Machine-learning estimates, not calculations

{"compound": "beta-SiC", "system": "B on C's site next to Be on C's site", "method": "ML-estimated HSE06", "binding energy (positive if they attract) (B_C(0) + Be_C(+1) → B_C–Be_C(+1)) [eV]": 1.21}
{"compound": "wurtzite ZnO", "system": "N_O-Sn_Zn pair", "method": "ML-HSE06", "binding energy for N_O(-1) + Sn_Zn(+2) → N_O–Sn_Zn(+1) [eV]": 1.81}
{"compound": "β-Si3N4", "system": "titanium replacing a silicon atom beside beryllium substituting for silicon", "method": "ML-HSE06", "binding energy (positive if they attract) (Fermi level at the valence band's top) [eV]": 0.4}
{"compound": "CuAu-type InGaAs2", "system": "one F atom in place of a host As atom as a nearest neighbour of the V_In defect, an ordered alloy", "method": "surrogate HSE06", "binding energy (positive if they attract) (F_As(+2) + v_In(-2) → F_As–v_In(0)) [eV]": 2.24}